Approximate values from a learned model for materials that may not exist.

Crystal  Theory  Remark  Result
KSb$_{0.5}$Ta$_{0.5}$O$_3$/KNb$_{0.75}$Ta$_{0.25}$O$_3$, coherently strained to (001)-oriented La$_{0.5}$Y$_{0.5}$Ga$_{0.25}$Sc$_{0.75}$O$_3$  an ML model of a dielectric-dependent hybrid + SOC  this method failed a lab check  electron barrier from KTa$_{0.5}$Sb$_{0.5}$O$_3$ into KTa$_{0.25}$Nb$_{0.75}$O$_3$ -1.57 eV
Ca0.5Pb0.5HfO3/Y0.5Bi0.5Sc0.75Lu0.25O3 on CaHf0.75Ge0.25O3(001)  an ML model of a dielectric-dependent hybrid + SOC  this method failed a lab check  electron barrier from Ca$_{0.5}$Pb$_{0.5}$HfO$_3$ into Y$_{0.5}$Bi$_{0.5}$Sc$_{0.75}$Lu$_{0.25}$O$_3$ -0.21 eV